Estimates for ideal, clean interfaces

estimated r²SCAN+rVV10 run on rhombohedral NaNO3(10-14) on a hexagonal AlN(10-10) substrate finished: separation work = 1.2 J/m2
estimated r²SCAN+rVV10 run on cubic Ir2P(110) on a cubic ThO2(110) substrate (remark: this method failed a lab check: work of separation) finished: separation work = 1.8 J/m2
estimated r²SCAN+rVV10 run on cubic Rh(111) on a tetragonal CoSn2(110) substrate finished: separation work = 3.3 J/m2
estimated r²SCAN+rVV10 run on Pm-3m LaB6(111) on Pbcm CaNb2O4(010) (remark: this method failed a lab check: work of separation) finished: separation work = 1 J/m2
estimated r²SCAN+rVV10 run on Pnma Cr3C(001) on R-3m CdCl2(0001) (remark: this method failed a lab check: work of separation) finished: separation work = 0.9 J/m2
estimated r²SCAN+rVV10 run on cubic TmIn3(110) on a trigonal CaIr2P2(10-10) substrate (remark: this method failed a lab check: work of separation) finished: separation work = 2.2 J/m2
estimated r²SCAN+rVV10 run on cubic BeTe(110) on a tetragonal AlInAs2(112) [zincblende (110)] substrate finished: separation work = 1.4 J/m2
estimated r²SCAN+rVV10 run on cubic ZrRh3(100) on a cubic TbAs(100) substrate finished: separation work = 3.1 J/m2